1. β-Al0.5Ga1.5O3/β-AlIn0.5Ga0.5O3 on β-Ga2O3(−201): an ML model of a dielectric-dependent hybrid+SOC (remark: this method failed a lab check) Ec(β-AlIn₀.₅Ga₀.₅O₃) - Ec(β-Al₀.₅Ga₁.₅O₃) 0.0 eV
2. Ge₅SeS₄ in Cm: ML-r2SCAN meta-GGA effective mass of electrons 0.4 m_e